ML-r2SCAN+rVV10 gives Ba4O16TeW3 [P-4] a vibrational free energy at 100 K of 61.2 meV per atom.
ML-r2SCAN, of the electrons alone, at long wavelengths gives Ag2Cr3Hf4S24Si3 [C2] a refractive index n of 2.84.
ML-HSE predicts that Te vacancy in AgGaTe2 [Pna21] (remark: further charges may be stable) has a (0/-1) CTL below the CBM of 0.65 eV.
ML-r²SCAN gives DyPd4Si2Y [Pnnm] an ε′(633 nm) of -0.5.
ML-r²SCAN predicts that Au3Mg13 [P-6m2] has a lowest principal unscreened plasma frequency of 5.19 eV.
ML-r²SCAN gives Li4NbO12Sb3 [R3] a hydrostatic charge coefficient d_h (absolute value) of 0.67 pC/N.
ML-r²SCAN predicts that CaPdPt3 [I4mm] has a specific isochoric heat capacity c_v at T = 298 K of 0.164 J g⁻¹ K⁻¹.
ML-r²SCAN gives WMo2MnB4 [Amm2] a minimum plasma frequency of 4.05 eV.
ML-r²SCAN predicts that LaGe3 [P-3m1] has an elastic stiffness constant C33 of 110 GPa.
ML-r²SCAN gives Au3Ca2Ga5 [Ibam] an rms Fermi velocity ⟨v_F²⟩^(1/2) of 6.66 ×10⁵ m/s.
ML-r²SCAN gives HgAl4As4Se [R3m] (at 300 K) a median group velocity of heat-carrying phonons of 2.23 km s⁻¹.
ML-r2SCAN + SOC predicts that Cd3Cs6F22Sr3Zr [P21/c] has a spin splitting of the valence band of 0.00 meV.
ML-r²SCAN gives Bi4Ni5 [I-42m] a Debye temp. of 189 K.
ML-r2SCAN+rVV10 shifted to the HSE06 gap gives C18H20N6O6 [Pca21] a photon energy at which the direct absorption coefficient reaches 10 μm⁻¹ of 3.65 eV.
ML-r²SCAN predicts that CoGeHf5Pt3 [I4/m] has a longitudinal elastic wave velocity (v_l) of 4.00 km s⁻¹.
ML-r²SCAN predicts that NdNi2Pd2 [I4/mmm] has a small-sphere absorption in water over the 400–700 nm range of 15.6 μm²/μm³.